{"compound": "glassy Hf₂₅.₇Zr₅.₇Si₂O₆₆.₇", "method": "ML-r²SCAN+rVV10", "remark": "a learned potential made the glass", "Young's modulus [GPa]": 144}
{"compound": "glassy SrCH (atomic ratio Sr:C:H = 37:53:10, density 1.859 g/cm³)", "method": "ML-r²SCAN+rVV10", "remark": "a learned potential made the glass", "Young's modulus [GPa]": 42.5}
{"compound": "amorphous Si54S46 oxynitride with 45% N", "method": "ML-r²SCAN+rVV10", "remark": "a learned potential made the glass", "Young's modulus [GPa]": 99}
{"compound": "glassy Zn₃₀.₉Al₁₃.₉In₁.₄O₅₃.₈", "method": "ML-r²SCAN+rVV10", "remark": "a learned potential made the glass", "Young's modulus [GPa]": 100}
{"compound": "amorphous P0.49Ta0.39Nb0.12O2.5", "method": "ML-r²SCAN+rVV10", "remark": "a learned potential made the glass", "Young's modulus [GPa]": 68}
{"compound": "glassy GeTe (atomic ratio Ge:Te = 7:93)", "method": "ML-r²SCAN+rVV10", "remark": "a learned potential made the glass", "Young's modulus [GPa]": 19.0}
{"compound": "melt-quenched amorphous CoCaTa (atomic ratio Co:Ca:Ta = 80:13:7)", "method": "ML-DFT-r2SCAN", "remark": "a learned potential made the glass; the modulus is about 15% above a fully relaxed glass's", "Young's modulus [GPa]": 100}
{"compound": "amorphous Sb30Hf4Se61S5", "method": "ML-r²SCAN+rVV10", "remark": "a learned potential made the glass", "Young's modulus [GPa]": 20.9}
{"compound": "melt-quenched amorphous FePd (atomic ratio Fe:Pd = 67:33)", "method": "ML-DFT-r2SCAN", "remark": "a learned potential made the glass; the modulus is about 15% above a fully relaxed glass's", "Young's modulus [GPa]": 110}
{"compound": "melt-quenched amorphous LaTiWB (atomic ratio La:Ti:W:B = 25:22:22:31)", "method": "ML-DFT-r2SCAN", "remark": "a learned potential made the glass; the modulus is about 15% above a fully relaxed glass's", "Young's modulus [GPa]": 77}
{"compound": "amorphous Zr54B46 oxynitride with 50% N", "method": "ML-r²SCAN+rVV10", "remark": "a learned potential made the glass", "Young's modulus [GPa]": 127}
{"compound": "melt-quenched amorphous GaHfP (atomic ratio Ga:Hf:P = 48:32:20)", "method": "ML-r²SCAN+rVV10", "remark": "a learned potential made the glass", "Young's modulus [GPa]": 112}
{"compound": "amorphous In58Zn31Co11 oxide", "method": "ML-r²SCAN+rVV10", "remark": "a learned potential made the glass", "Young's modulus [GPa]": 104}
{"compound": "glassy Ba₁₅Al₁₃.₄Si₇.₃Ti₄.₉O₅₉.₄", "method": "ML-r²SCAN+rVV10", "remark": "a learned potential made the glass", "Young's modulus [GPa]": 60}
{"compound": "glassy Zn₃₇In₇Si₂.₈O₅₃.₂", "method": "ML-r²SCAN+rVV10", "remark": "a learned potential made the glass", "Young's modulus [GPa]": 92}
{"compound": "amorphous Zn46Hf26Sb18Sn10 oxide", "method": "ML-r²SCAN+rVV10", "remark": "a learned potential made the glass", "Young's modulus [GPa]": 114}